Learned estimates of DFT results for real and hypothetical materials (not first-principles results)

| Formula | Method | Remark | Hole barrier from the film into the substrate [eV] |
|---|---|---|---|
| ZnGa2Te4(100)/MgTi2O5(001) | ML-r²SCAN+rVV10 with HSE06 band edges | - | 1.0 |
| CaGa2As2(10-14)/rhombohedral GeTe(11-20) | ML-r²SCAN+rVV10 with HSE06 band edges | - | 0.9 |
| Ba3V2O8(0001)/SrZn2As2(0001) | ML-r²SCAN+rVV10 with HSE06 band edges | - | -3.4 |
| Cmc21 Ag5SbS4(010) on C2/c GdNbO4(010) | ML-r²SCAN+rVV10 with HSE06 band edges | 4f levels left out | 2.3 |